ML-r²SCAN gives the V(Ra) (q = 0) defect in orthorhombic AuNRa2 in Cmcm (Ra-rich) an unrelaxed defect formation energy of 3.84 eV.

ML-r²SCAN gives Ca2Sn3O8 in P63mc an n-type DOS effective mass of 0.35 m_e.

ML-r²SCAN predicts that ScHfTi2As2 in I4mm has a heat of formation with spin-orbit effects included of -1.05 eV/atom.

ML-r²SCAN predicts that MgCu2In2 in P-3m1 has a resistivity–mean free path product along the best axis of 15.0 ×10⁻¹⁶ Ω m².

ML-r²SCAN gives triclinic Cu3Ho8O21Sr5Zn in P1 a phonon free energy Fph(298 K) of 17 meV/atom.

ML-r²SCAN+rVV10 predicts that the BaSnF6 (10-10) [R-3]/SrSe (100) [Fm-3m] interface has an interfacial dipole energy of 0.26 eV.

ML-r²SCAN with HSE06's shift gives amorphous SiYON (24.5 at.% Si, 15 at.% Y, 38.7 at.% O and 21.8 at.% N) (remark: a learned potential made the glass; this method failed a lab check) a refractive index (633 nm) of 1.897.

ML-r²SCAN predicts that Ca3Ag4Au3 in P21/m has a daylight transmittance of a 10 nm film of 38.4 %.